# Neural-network predictions for materials that may not exist (not first-principles results)

| formula | symmetry | method | transverse contraction ratio |
|---|---|---|---|
| Dy5ZrNiTe3Ru2 | P-1, #2 | ML-r2SCAN meta-GGA | 0.289 |
| ZrRu2Al5 | I4/mmm | ML-r2SCAN meta-GGA | 0.257 |